| formula | method | remark | Schottky barrier height for electrons [eV] |
|---|---|---|---|
| film of AlB2-type ThNi2(0001) on monoclinic Y2SiO5(11-1), coincidence cell 2 | ML-r²SCAN+rVV10 with HSE06 band edges | this method failed a lab check | 2.46 |
| film of fcc Pt(111) on rhombohedral CuAlO2(01-12) | ML-r²SCAN+rVV10 with HSE06 band edges | this method failed a lab check | 2.12 |
| film of tetragonal ZrSiSe(001) on perovskite SrBiO3(010) | ML-r²SCAN+rVV10 with HSE06 band edges | this method failed a lab check | 0.01 |
| film of rock-salt LaBi(100) on cubic NaBr(100) | ML-r²SCAN+rVV10 with HSE06 band edges | this method failed a lab check | 1.51 |
| film of Heusler Co2FeGa(110) on rhombohedral TlBiS2(0001) | ML-r²SCAN+rVV10 with HSE06 band edges | this method failed a lab check | -0.25 |
| film of hexagonal Ti2AlC(0001) on hexagonal WSe2(0001) | ML-r²SCAN+rVV10 with HSE06 band edges | this method failed a lab check | 0.57 |
| Pbcn Mo2C(101) on Cm AlGa3N4(010) [wurtzite (11-20)] | ML-r²SCAN+rVV10 with HSE06 band edges | this method failed a lab check | 1.35 |
| film of cubic ZrMo2(111) on orthorhombic CoAsS(010) | ML-r²SCAN+rVV10 with HSE06 band edges | this method failed a lab check | 0.72 |
| film of trigonal Sb2Te(0001) on cubic Dy2O3(110) | ML-r²SCAN+rVV10 with HSE06 band edges | this method failed a lab check; 4f levels left out | 2.96 |
| film of hexagonal Sm(0001) on rhombohedral RbNdS2(10-14) | ML-r²SCAN+rVV10 with HSE06 band edges | this method failed a lab check; 4f levels left out | 0.21 |
| film of pyrite-type CuS2(110) on cubic SrO(100) | ML-r²SCAN+rVV10 with HSE06 band edges | this method failed a lab check | 3.90 |
| film of tetragonal TiSb2(101) on orthorhombic Ag2GeS3(100) | ML-r²SCAN+rVV10 with HSE06 band edges | this method failed a lab check | 0.53 |
| film of orthorhombic YGe3(001) on tetragonal PbF4(001) | ML-r²SCAN+rVV10 with HSE06 band edges | this method failed a lab check | -0.14 |
| film of cubic HfRu(110) on orthorhombic LaInO3(001), coincidence cell 2 | ML-r²SCAN+rVV10 with HSE06 band edges | this method failed a lab check | 0.89 |
| film of cubic LaPd3(111) on ε-GaSe(0001) | ML-r²SCAN+rVV10 with HSE06 band edges | this method failed a lab check | 0.30 |
| P63/mmc Nb4AlC3(0001) on Pnma SrZrO3(010) | ML-r²SCAN+rVV10 with HSE06 band edges | this method failed a lab check | 1.20 |
| film of cubic Ca(110) on antiperovskite K3OI(100) | ML-r²SCAN+rVV10 with HSE06 band edges | this method failed a lab check | -0.24 |
| film of fcc Pd(111) on α-Al4SiC4(10-10) | ML-r²SCAN+rVV10 with HSE06 band edges | this method failed a lab check | 1.03 |
| film of hexagonal Ti(10-11) on hexagonal CaTa4O11(11-22) | ML-r²SCAN+rVV10 with HSE06 band edges | this method failed a lab check | 0.63 |
| film of cubic V3Si(111) on zinc-blende AlSb(100), coincidence cell 4 | ML-r²SCAN+rVV10 with HSE06 band edges | this method failed a lab check | 0.97 |
| film of orthorhombic V2B3(111) on cubic BAs(110) | ML-r²SCAN+rVV10 with HSE06 band edges | this method failed a lab check | 1.17 |
| film of fcc Pt(100) on orthorhombic LaAsTe(001) | ML-r²SCAN+rVV10 with HSE06 band edges | this method failed a lab check | 0.15 |
| film of fluorite-type PtIn2(110) on orthorhombic Sc2S3(001) | ML-r²SCAN+rVV10 with HSE06 band edges | this method failed a lab check | 0.32 |
| film of tetragonal TiAl(101) on rhombohedral CaGa2As2(11-20) | ML-r²SCAN+rVV10 with HSE06 band edges | this method failed a lab check | 0.68 |
| film of monoclinic CuAl(001) on cubic SrO(100) | ML-r²SCAN+rVV10 with HSE06 band edges | this method failed a lab check | 1.28 |
| film of CsCl-type SmRh(100) on orthorhombic ScAlO3(100) | ML-r²SCAN+rVV10 with HSE06 band edges | this method failed a lab check; 4f levels left out | 2.22 |
| film of hexagonal Nb5N6(0001) on cubic Mg3NF3(100) | ML-r²SCAN+rVV10 with HSE06 band edges | this method failed a lab check | 1.90 |
| film of cubic NiAl(110) on orthorhombic CaTiO3(010) | ML-r²SCAN+rVV10 with HSE06 band edges | this method failed a lab check | 0.37 |
| film of cubic LaPt2(100) on cubic ErAuSn(100) | ML-r²SCAN+rVV10 with HSE06 band edges | this method failed a lab check; 4f levels left out | 0.18 |
| film of cubic ZrN(100) on orthorhombic Cd2GeAs4(100) | ML-r²SCAN+rVV10 with HSE06 band edges | this method failed a lab check | 0.58 |
| Pnma Cr3C2(001) on P4/nmm LaCuOS(001) | ML-r²SCAN+rVV10 with HSE06 band edges | this method failed a lab check | 1.55 |
| I4/mmm TaNi2(110) on R-3m RbDyO2(10-14) | ML-r²SCAN+rVV10 with HSE06 band edges | this method failed a lab check; 4f levels left out | 1.26 |